Approximate values from a learned model for known or invented materials (not first-principles results)

With ML-r2SCAN meta-GGA, we obtain for Ga2CrIrO8 (space group Cmmm) a Pugh's ratio B/G of 2.19.
Calculations on Zn2SrS3 (space group No. 9) with ML-DD-r2SCANH with spin-orbit coupling yield a smallest vertical gap relative to the band gap E_g, both from DD-r2SCANH of 0.006 eV.
With ML-r2SCAN meta-GGA, we obtain for Cu13Y (space group No. 226) an E_ZPE of 30.4 meV per atom.
Calculations on LaMgAgGa (space group F-43m) with ML-r2SCAN meta-GGA yield an α_s (opaque sample) of 39.5 %.
Calculations on MgGeN2 (space group Pna21) with ML-r2SCAN meta-GGA yield an α_h of 1.50.
Calculations on MgCu2P2S6 (space group No. 15) with ML-r2SCAN + spin-orbit coupling yield a valence-band spin-splitting coefficient α of 0.0000 eV Å.
With ML-r2SCAN+rVV10, we obtain for Mo4Cr2Ta3 (space group No. 139) an E of 266 GPa.
With ML-r2SCAN shifted to the HSE06 gap, we obtain for HgCu3Li3BIO12 (space group No. 2) a photon energy hν at the 1 per micron onset of direct absorption of 3.07 eV.